# Predictions of a model fitted to DFT

- N2 Si1 Zn1 (space group Pna2_1), vacancy on the N sublattice: ML-DD-RSH-CAM (remark: further charges may be stable) (0/-1) CTL above the VBM 4.62 eV
- Bi1 Co2 Ga1 S6 (space group P2_1/m), vacancy on the Bi sublattice: ML-r2SCAN with HSE06 band edges (remark: further charges may be stable) (0/-1) CTL above the VBM 0.28 eV
- K1 O4 Tc1 (space group I4_1/a), Mo substituting for Tc: ML-DD-RSH-CAM (remark: further charges may be stable) (0/-1) CTL above the VBM 4.14 eV
- Na3Ag3W2O6F6 (space group R-3), Nb on W's site: ML-r2SCAN with HSE06 band edges (remark: further charges may be stable) (0/-1) CTL above the VBM 1.22 eV
- Li1 Na1 Te1 (space group Pnma), Gd substituting for Li: ML-r2SCAN+rVV10 with HSE06 band edges (remark: further charges may be stable; 4f levels left out) (0/-1) CTL above the VBM 3.26 eV
- Cu1 Ga1 Se3 Zn1 (space group Cm), F substituting for Se: ML-DFT-HSE06 (remark: further charges may be stable) (0/-1) CTL above the VBM 1.01 eV
- As2 S6 Sn1 (space group R3), Fe substituting for Sn: ML-DFT-HSE06 (remark: further charges may be stable) (0/-1) CTL above the VBM 0.77 eV
- Ag3 S4 Ta1 (space group P-43m), W substituting for Ta: ML-DD-RSH-CAM (remark: further charges may be stable) (0/-1) CTL above the VBM 2.83 eV
- Ga1 In1 O6 Zn3 (space group R3m), Li substituting for Zn: ML-DFT-HSE06 (remark: further charges may be stable) (0/-1) CTL above the VBM 0.47 eV
- Ni1 Sb1 Sc1 (space group F-43m), O substituting for Sb: ML-r2SCAN with HSE06 band edges (remark: further charges may be stable) (0/-1) CTL above the VBM 0.19 eV
- Cs2NaGe3As (space group P213), interstitial As: ML-DFT-HSE06 (remark: further charges may be stable) (0/-1) CTL above the VBM 0.99 eV
- K3Al2As3 (space group P21/m), Si on Al's site: ML-DD-RSH-CAM (remark: further charges may be stable) (0/-1) CTL above the VBM 2.00 eV
- Ge1 Mg2 (space group Fm-3m), B substituting for Ge: ML-r2SCAN with HSE06 band edges (remark: further charges may be stable) (0/-1) CTL above the VBM 0.01 eV
- CsAsSe2 (space group Pbca), N on Se's site: ML-DFT-HSE06 (remark: further charges may be stable) (0/-1) CTL above the VBM 0.71 eV
- Ge1 Na1 Sb1 (space group P6_3mc), vacancy on the Sb sublattice: ML-DFT-HSE06 (remark: further charges may be stable) (0/-1) CTL above the VBM 0.05 eV